Surrogate-model predictions (not first-principles results).

* Fe5Zn2Al (space group I4/mmm), Fe and Al on each other's sites, charge: 0: ML-DFT-r2SCAN energy to exchange two nearby atoms 0.19 eV
* HfThBiPtO6 (space group #12), single Th ↔ Bi site swap, charge: 0: ML-DFT-r2SCAN energy to exchange two nearby atoms 0.25 eV